Approximate values: calculated results with some random noise added.

Going by approximate r2SCAN, the metastable transition level ε(−1/0) measured from the VBM for Ge on La's site next to interstitial H in hexagonal La2O3 (P-3m1) (remark: the host may rearrange around Ge_La–H_i(0)) should be 4.2 eV.
For the Al_Zr–Ga_Zr center in baddeleyite (zirconia), approximate r2SCAN gives the metastable transition level ε(−1/0) measured from the VBM as about 1.1 eV.
Modelling the Be_Ga–v_Sb center in gallium antimonide with approximate HSE06, one finds that the metastable transition level ε(−1/0) measured from the VBM is about 0.54 eV.
Density functional theory with approximate r2SCAN puts the metastable transition level ε(0/+1) measured from the VBM for Sn on Ga's site next to interstitial H in wurtzite GaN (P63mc) at about 0.91 eV.
The entry for As on Ge's site next to a vacancy of O in rutile GeO2 (P42/mnm) records the approximate HSE06 metastable transition level ε(+1/+2) measured from the VBM as about 2.10 eV.
This section concerns Sc on Si's site next to interstitial F in 4H-SiC (P63mc), whose metastable transition level ε(−1/0) measured from the VBM in approximate r2SCAN is about 1.68 eV.
The metastable transition level ε(−4/−3) measured from the VBM that approximate r2SCAN assigns to the v_Ga–F_i center in gallium nitride (remark: v_Ga–F_i(-4) may not be converged; v_Ga–F_i can rearrange into a lower defect) is 2.03 eV.
[approximate r2SCAN] The metastable transition level ε(+2/+3) measured from the VBM for the Al_Zn–N_O center in IGZO (P2/m, an ordered alloy) is -0.54 eV.
